These calculated values have been blurred a little, so none is exact

At the approximate DFT-HSE06 level, the Cl_O-O_i complex in monoclinic ZrO2 in #14 (remark: Cl_O–O_i(+3) has rearranged away from the named sites) shows a trap level E_t − E_v (3+/+) of 0.91 eV.
According to approximate DFT-HSE06, the V_Ga-V_Sb complex in zinc-blende GaSb (remark: v_Sb can rearrange into a lower defect) has a complex binding energy for V_Ga^3- + V_Sb^+ -> (V_Ga–V_Sb)^2- (isolated defects minus complex) of 1.97 eV.
At the approximate DFT-HSE06 level, the Si_Al-Zn_Al complex in wurtzite AlN in #186 (remark: at or just beyond a band edge in HSE06) shows a trap level E_t − E_v (0/2−) of 5.86 eV.
According to approximate DFT-HSE06, the Ge_Si-N_i complex in diamond cubic Si has a complex binding energy for Ge_Si^0 + N_i^0 -> (Ge_Si–N_i)^0 (isolated defects minus complex) of 0.18 eV.
According to approximate DFT-HSE06, Al incorporated on the Si sublattice adjacent to vanadium incorporated on the Si sublattice in 4H-SiC has a complex binding energy for neutral pair from neutral constituents (isolated defects minus complex) of 1.89 eV.
At the approximate DFT-HSE06 level, B on Si's site next to P on Si's site in alpha-quartz SiO2 in P3221 (remark: the host may rearrange around B_Si–P_Si(-2)) shows a complex binding energy for n-type limit, E_F = E_c (isolated defects minus complex) of -0.03 eV.
According to approximate DFT-r2SCAN, W interstitial migration in monoclinic Ga1 In1 O4 Zn1 in #10 (ordered crystalline, +4 charge state) (remark: In r2SCAN a form with the displaced host atom further from the guest, or the host further rearranged, lies up to 0.8 eV below the lowest compact form) has an E_mig along [0 1 0] of 0.75 eV.
At the approximate DFT-HSE06 level, the F_O-N_O complex in zircon-type ZrSiO4 (remark: the host may rearrange around F_O–N_O(-2)) shows a trap depth E_c − E_t (0/2−) of 0.35 eV.
At the approximate DFT-HSE06 level, the As_N-Sc_Ga complex in wurtzite GaN in #186 shows a complex binding energy for neutral pair from neutral constituents (isolated defects minus complex) of -0.16 eV.
According to approximate DFT-HSE06, vacancy-mediated In diffusion on the Zn sublattice in hexagonal O1 Zn1 in #186 (wurtzite, -1 charge state) has a migration barrier within the (0 0 1) plane of 1 eV.
According to approximate DFT-HSE06, the S_C-Si_C complex in diamond (C) has a trap level E_t − E_v (2+/+) of 3.1 eV.
According to approximate DFT-HSE06, the C_O-La_Zr complex in monoclinic Hf1 O4 Zr1 in #7 (modeled as an ordered alloy) (remark: the host may rearrange around C_O–La_Zr(+3)) has a trap level E_t − E_v (3+/+) of 2.56 eV.
According to approximate DFT-HSE06, the C_Al-Si_Al complex in alpha-Al2O3 (remark: C_Al–Si_Al(-2) has rearranged away from the named sites; the host may rearrange around C_Al–Si_Al(-2); the host may rearrange around C_Al(-3)) has a complex binding energy for C_Al^3- + Si_Al^+ -> (C_Al–Si_Al)^2- (isolated defects minus complex) of 2.18 eV.
According to approximate DFT-r2SCAN, vacancy-mediated Nb diffusion on the Ta sublattice in cubic C1 Ta1 in #225 (rock-salt) has an E_mig for 3D diffusion of 5.35 eV.
At the approximate DFT-HSE06 level, the Si_Hf-Si_Hf complex in monoclinic HfO2 in #14 shows a complex binding energy for Si_Hf^- + Si_Hf^- -> (Si_Hf–Si_Hf)^2- (isolated defects minus complex) of 0.38 eV.
According to approximate DFT-HSE06, the B_Si-O_N complex in beta-Si3N4 (remark: the host may rearrange around O_N(0)) has a complex binding energy for neutral pair from neutral constituents (isolated defects minus complex) of 5.53 eV.